All results below come from a machine-learned surrogate that estimates what the named method would give; none is a calculation or measurement. Some random noise has been added.

Within estimated DFT-HSE06, the neutral-pair binding energy (positive when the pair is more stable than its separate neutral parts) for the nearest-neighbour pair of the F_S substitutional defect and the aluminum adatom in ML WS2 comes to about 1.8 eV.
The estimated DFT-HSE06 data give the binding energy (positive if they attract) (between neutral defects) for a pair made of interstitial ruthenium and a native oxygen interstitial in wurtzite BeO as about 3.50 eV.
In the case of the complex formed by a Zr substitutional on Be and a Se substitutional on O in bromellite (beryllium oxide), the pair binding energy (isolated defects minus complex) for neutral defects from estimated DFT-HSE06 is -0.26 eV.
What does estimated DFT-HSE06 give for the complex binding energy (neutral pair from neutral constituents, isolated defects minus complex) of Co on Si's site next to interstitial Ag in 4H-SiC (P63mc)? 4.83 eV.
